Estimated by a model fitted to DFT

Formula; Functional; Remark; Work of separation [J/m²]
orthorhombic Nb2B3(010) grown on cubic TlBr(110); ML-r2SCAN+rVV10; this method failed a lab check: work of separation; 1.4
rhombohedral NaHoS2(10-14) grown on tetragonal TeO2(110); ML-r2SCAN+rVV10; -; 0.7
P63/mmc MnBi(10-10) on P63/mmc Ru(0001); ML-r2SCAN+rVV10; -; 2.6
P63/mmc Os(10-11) on Pm-3m BaMoO3(111); ML-r2SCAN+rVV10; -; 4.2